Within ML-r2SCAN, Ti6Fe7 (R-3m) is found to have a modulus of rigidity (G) of 81 GPa. Within ML-r2SCAN, MgTaRu2 (Fm-3m) is found to have a formation energy from the elements of -0.37 eV atom⁻¹.